# Surrogate-model predictions

ML-r2SCAN+rVV10 gives a neutral P vacancy in K2Zn2AsP in P-6m2 (P-rich) a formation energy of 3.41 eV.
ML-r2SCAN+rVV10 gives a Cu (100) [Fm-3m]/Cs2Se3 (110) [Cmc21] junction (remark: this method failed a lab check) a work of separation of 0.86 J/m².
ML-r2SCAN predicts that Ga2HfO5 in Cmcm has an electronic permittivity by r2SCAN of 3.84.
ML-r2SCAN+rVV10 gives a-Al31C13H34N22 (ρ = 2.713 g/cm³) (remark: a learned potential made the glass) a Young's modulus of 287 GPa.